# Approximate values from a learned model for possibly hypothetical materials

Calculations on La(111) on top of bixbyite-type Y2O3(110) with ML-r2SCAN+rVV10 (remark: this method failed a lab check) yield a work of separation of 1.39 J/m².

With ML-r2SCAN+rVV10 with HSE06 band edges, we obtain for I on Se's site in BaSe2 [C2/c] (remark: further charges may be stable) a donor level (0/1+) above Ev of 0.88 eV.

With ML-r2SCAN, we obtain for the (100) facet of SrAu3Mn3 [#59] a surface energy γ of 1.02 J/m².

Calculations on Ni3CaSc2Ta2O12 [#132] with ML-r2SCAN yield a heat of formation of -2.73 eV per atom.

With ML-r2SCAN, we obtain for YMgRhS4 [Imma] (remark: without LO-TO splitting) an ω_max(Γ) of 367 cm-1.

Calculations on a largely disordered Al3Cd gate on a-Al2O3 with ML-r2SCAN (remark: a learned potential made the glass) yield an unrelaxed work of adhesion of 1.68 J/m².

Calculations on U3Co6Si2 [#229] with ML-r2SCAN yield a modulus of rigidity of 78 GPa.

Calculations on Ge-Se-As glass (35 at.% Se and 18 at.% As, balance Ge) with an ML model of a learned potential yield a volumetric mass density of 4.71 g/cm^3.

Calculations on the P2/c YTaO4(001)/Fm-3m BaS(100) interface with ML-r2SCAN+rVV10 with HSE06 band edges yield a barrier height for holes going from YTaO4 to BaS of -2.43 eV.

With ML-r2SCAN, we obtain for largely disordered LuTi on amorphous Al2O3 (remark: a learned potential made the glass) an unrelaxed work of adhesion of 4.68 J/m².

Calculations on NaBeN [#64] with ML-r2SCAN yield a predicted band gap of 1.81 eV.

Calculations on the (210) surface of YZr [Pm-3m] with ML-r2SCAN yield a surface energy γ of 1.25 J/m².

With ML-r2SCAN, we obtain for Sn26.2Zn12.9O51.7N9.1 glass (remark: a learned potential made the glass) a static dielectric constant ε0 of 16.7.

Calculations on Ni-Fe-Ge-Co glass (25 at.% Fe, 15 at.% Ge and 5 at.% Co, balance Ni) with ML-r2SCAN (remark: a learned potential made the glass) yield a volumetric mass density of 8.54 g/cm^3.

With ML-r2SCAN with hybrid band edges, we obtain for 4H-SiC with an a-Ho0.9Hf0.1O1.55 overlayer (remark: a learned potential made the glass; this method failed a lab check; 4f levels left out) a conduction band offset (Ho0.9Hf0.1O1.55 relative to 4H-SiC) of -0.08 eV.

With ML-r2SCAN, we obtain for the (110) facet of Ti4ZnN2 [#8] a surface energy γ of 2.14 J/m².